Machine-learning estimates, not calculations

{"formula": "R-3c NdAlO3(10-14) on Ia-3 Dy2O3(110)", "xc": "ML-r2SCAN+rVV10", "work of separation [J/m²]": 2.04}
{"formula": "I4/mmm VNi3(101) on R-3m KPrO2(0001)", "xc": "ML-r2SCAN+rVV10", "remark": "this method failed a lab check: work of separation", "work of separation [J/m²]": 0.69}